A machine-learned model estimated all of the following values to approximate the stated functional; they are not calculations or measurements. Some random noise has been added.

Within estimated r2SCAN, the interface segregation energy (lowest-energy interface site minus semiconductor bulk site) for the Au_i defect at the Y5Sn3/Si(001) interface (remark: an idealized interface) comes to about -2.5 eV.
Estimated interface segregation energy for a substitutional Te atom sitting between the Fe3Si (D03) film and the Si(111) surface (remark: an idealized interface) (estimated r2SCAN): -2.05 eV.
Going by estimated HSE06, the binding energy of the added interstitial for a vacancy whose nearest neighbours include four Be in Si with one Li atom in an interstitial position attached (remark: all defects neutral) should be about 1.9 eV.
Note on C at an interstitial site in the first coordination shell of interstitial Al in β-Ga2O3: binding energy (energy released when two neutral defects form a neutral pair) with estimated HSE06 is about 0.9 eV.
For a single BCV defect in Si (remark: all defects neutral), the overall binding energy at the estimated HSE06 level of theory is 1.3 eV.
Evaluating the relaxed work of separation for the Bi(0001)-on-YB6(111) (calcium hexaboride structure) interface carrying 13.0 atoms/nm² of B (remark: this method has passed no lab check, and failed one on pairs that react) with estimated r2SCAN+rVV10 gives 0.60 J/m².
The entry for Pd(001)/TiN(001) (rock salt structure) with H impurities at 4.2e14 cm⁻² between film and substrate (remark: this method has passed no lab check, and failed one on pairs that react) records the estimated r2SCAN+rVV10 film-substrate work of separation (including relaxation, with the impurity remaining on the surface where it is more stable) as 2.55 J/m2.
Our estimated r2SCAN estimate of the relaxed separation work for Ir(001)/bixbyite-type Y2O3(110) with B at 6.3 atoms per nm² between film and substrate (remark: not checked against measurements) is about 2.0 J/m².
